These calculated values have been blurred a little, so none is exact.

According to approximate r²SCAN (VASP, relaxed, spin orbit: False), the energy change on segregation from the bulk for the In-doped a-Ti₀.₆₂Si₀.₃₈/Si contact (sample 2, dopant on Si site 8 in the film, coordination 8 Ti + 1 Si) equals about 0.11 eV.
Approximate r²SCAN puts the metastable (1-/2-) charge transition level above the VBM for V_{Hf}–Hᵢ in hafnon (HfSiO₄) at about 0.94 eV.
Method: approximate r²SCAN; property: highest saddle-point energy for solute jumps; structure: S migration by the vacancy mechanism in MgO (Fm-3m, rock-salt, on O's site, paired with a vacancy of O, charge +2); value: about 2.09 eV.
Our approximate r²SCAN (VASP, on a learned potential's structure, coarse mesh) estimate of the mean segregation energy ΔE_seg per point defect for a Σ5(310) Rh GB with B_i at site 1 is -0.95 eV.
The barrier height for holes going from HfNBr to MgBr₂ obtained with approximate r²SCAN+rVV10 with HSE06 band edges for MgBr2 on HfNBr (remark: this method failed a lab check: barrier for holes) is about 0.58 eV.
Approximate r²SCAN (2+/1+) charge transition level above the VBM for Zr_{Al}–V_{Al} in AlN: about -0.36 eV.
The approximate PBE0 number for the (3+/1+) charge transition level above the VBM of a Gaᵢ center in β-Ga₂O₃ (C2/m) is 3.99 eV.
With exchange and correlation described by approximate r²SCAN, the segregation energy at the most favourable site for Ir with Br in solid solution (400 K) is about -2.46 eV.
Entry for P on N's site next to S on N's site in wurtzite GaN (P63mc): approximate HSE06 binding energy of the complex (positive if bound) for neutral pair from neutral constituents = 0.20 eV.
